Surrogate-model predictions

According to surrogate r2SCAN+rVV10, rhombohedral InF3(0001)/trigonal Se(10-10) has a work of separation of 0.3 J m-2.
At the surrogate r2SCAN+rVV10 level, tetragonal PdHg(110)/orthorhombic WTe2(001) shows a work of separation of 0.68 J m-2.